Wherever a method is named below, the value is a machine-learned estimate of what it would give, not a calculation or measurement. Some random noise has been added.

The ML-estimated r2SCAN+rVV10 value of the impurity-modified work of separation for Al(111) bonded to B-ended AlB2(0001) (aluminium diboride structure) with 8.6e14 Cl atoms per square centimetre in between (remark: this method has passed no lab check, and failed one on pairs that react) is 0.9 J/m².
In the case of rock salt-type TaN(110) covered first with H impurities at 1.3e15 cm⁻² and then with Cr(110) (remark: not checked against measurements), the film-substrate work of separation (including relaxation, with the impurity remaining on the surface where it is more stable) from ML-estimated r2SCAN is about 2.7 J/m².
This section concerns the W(110)/orthorhombic perovskite-type CaZrO3(001) boundary decorated with 5.4e14 atoms/cm² of C (remark: this method failed a lab check: a work of adhesion's change between two substrates), whose relaxed separation work (lower of the values for leaving the impurity on the film or on the substrate) in ML-estimated r2SCAN+rVV10 is about 1.9 J/m².
According to ML-estimated r2SCAN+rVV10, the work of separation (relaxed separated slabs minus the joined interface, per unit area, with the impurity on its preferred side) for the interface between Rh(111) and CaCO3(10-14) (calcite structure) containing 6.2 atoms of Si per square nanometre (remark: this method failed a lab check: a work of adhesion's change between two substrates) equals about 0.6 J/m2.
For Ti-ended Ti2AlN(0001) (211 MAX structure) coated with Nb(110), with B at an areal density of 2.6 nm^-2 at the boundary (remark: not checked against measurements), the relaxed work of separation (impurity left on the energetically preferred surface) expected from ML-estimated r2SCAN is 4.8 J/m2.
The ML-estimated r2SCAN+rVV10 functional places the separation energy per unit area (after relaxation, impurity kept on the side that minimizes the energy) for the interface between Cr(110) and Pd2Si(10-11) (Fe2P structure) containing 1/4 ML of B (remark: this method has passed no lab check, and failed one on pairs that react) at 3.5 J/m².
The entry for Co(0001) in contact with tetragonal zirconia-type HfO2(001) across an interface containing 3.9e14 F atoms per square centimetre (remark: this method failed a lab check: a work of adhesion's change between two substrates) records the ML-estimated r2SCAN+rVV10 relaxed film-substrate work of separation as about 1.6 J/m².
For the work of separation after relaxation of the Sb(0001)-on-CoSi(001) (FeSi structure) interface carrying Mg at a dose of 1.3e15 cm^-2 (remark: this method has passed no lab check, and failed one on pairs that react), ML-estimated r2SCAN+rVV10 yields 1.4 J/m2.
According to ML-estimated r2SCAN+rVV10, the work of adhesion (energy per area to part the interface into relaxed surfaces, leaving the impurity where the energy is lower) for the Ga(010)/CrB-type TaB(111) stack with 5.5 atoms of C per square nanometre between the layers (remark: this method has passed no lab check, and failed one on pairs that react) equals about 1.7 J/m².
Evaluating the separation energy per unit area (after relaxation, impurity kept on the side that minimizes the energy) for Al3Sc(111) on NbB(010) (CrB structure) with 8.0 Mg atoms per square nanometre between them (remark: this method has passed no lab check, and failed one on pairs that react) with ML-estimated r2SCAN+rVV10 gives 1.90 J/m².
Going by ML-estimated r2SCAN, the relaxed adhesion energy (work per area to split the interface, minimized over which surface keeps the impurity) for Cu3Au(111) deposited over H at 0.35 monolayer coverage on SrO(001) (rock salt structure) (remark: not checked against measurements) should be 0.9 J/m².
